ML estimates for real and hypothetical materials (not simulated directly):

| Compound | Method | Valence band offset ΔE_v (positive if lower in Si) [eV] |
|---|---|---|
| cubic PbF2(111)/cubic Si(110) interface | ML-r2SCAN+rVV10 with HSE06 band edges | -3.04 |